{"compound": "TlCrHfSe4", "space_group": "P2/m, no. 10", "method": "ML-DFT (r2SCAN)", "static dielectric constant": 25.3}
{"compound": "AsScSe3", "space_group": "R3m, no. 160", "method": "ML-r2SCAN and r2SCAN+rVV10", "static dielectric constant": 47.1}
{"compound": "Mg4Ti3Mn4VO16", "space_group": "P2/m", "method": "ML-DFT (r2SCAN)", "static dielectric constant": 20.8}
{"compound": "MnSnVO6", "space_group": "Pmn2_1, no. 31", "method": "ML-r2SCAN+U and HSE06", "static dielectric constant": 24.2}
{"compound": "CaDy14SnS24", "space_group": "R3, no. 146", "method": "ML-r2SCAN+rVV10", "static dielectric constant": 16.3}
{"compound": "Mn2Ta2CO8", "space_group": "C2/c, no. 15", "method": "ML-r2SCAN+U and HSE06", "static dielectric constant": 16.7}
{"compound": "LiInW2O8", "space_group": "C2/c, no. 15", "method": "ML-r2SCAN and HSE06", "static dielectric constant": 14.4}
{"compound": "Rb6Ca3Sc2Si5O19", "space_group": "Pca2_1, no. 29", "method": "ML-DFT (r2SCAN)", "static dielectric constant": 9.8}